# Predictions of a model fitted to DFT for real and hypothetical materials

Calculations on CuGa$_{2}$In$_{2}$Y$_{3}$ (space group P4/nmm) with ML-DFT-r2SCAN yield a plasma energy of 3.13 eV.

With ML-r2SCAN+U, we obtain for SrMn2F6 (space group P-31m) a ΔE$_{f}$ of -3.36 eV/atom.

Calculations on Au$_{8}$Pd$_{4}$GdPm (space group I4/mmm) with ML-DFT-r2SCAN (remark: 4f levels left out) yield a predicted bandgap of 0.00 eV.

Calculations on the F vacancy (V$_\text{F}$) in Cu$_{2}$MgK$_{3}$F$_{9}$ (space group P6$_{3}$/mmc) with ML-DFT-HSE06 (remark: further charges may be stable) yield a transition level ε(0/1-) measured from the VBM of 4.04 eV.

Calculations on interstitial H in YVO4 (space group I41/a) with ML-DFT-HSE06 (remark: further charges may be stable) yield a transition level ε(1+/0) measured from the VBM of 2.67 eV.

With ML-DFT-r2SCAN, we obtain for a neutral Ca vacancy in Ca2WRu3Si4 (space group C222) (Ca-rich) a formation energy of 3.76 eV.

With ML-DFT-r2SCAN, we obtain for a MgRh/diamond (111) stack an energy per unit interface area of 3.37 J m-2.

With ML-DFT-r2SCAN, we obtain for In$_{3}$La$_{6}$Na$_{2}$Ge$_{9}$ (space group Cccm) a B$_{0}$ of 58 GPa.